Estimates, from a fitted model

For each compound: ML-estimated electron effective mass [m₀]; ML-estimated heat of formation [eV per atom]; ML-estimated optical dielectric constant
Si2SnS6, 0.70, -0.70, 5.1
monoclinic P₂S₅ (No. 14), 1.8, -0.24, 4.84
Ga₁.₇₂Au₀.₂₆S₂.₄Se₀.₆, 0.34, -0.79, 5.8
BiSeCl, 0.38, -0.67, 8.6
Ag₀.₂Cs₀.₈Cl, 0.54, -1.97, 2.69
Tl₃SbSe₃, 0.33, -0.35, 11.0
AgGe3Br7, 1.0, -0.59, 5.1
CsI₂, 1.0, -1.21, 3.91
Ba3AsSb, 0.44, -1.22, 9.5
Se₀.₁₂S₁.₈₈F, 2.2, -0.71, 3.96
FeI3, 5.9, -0.30, 6.0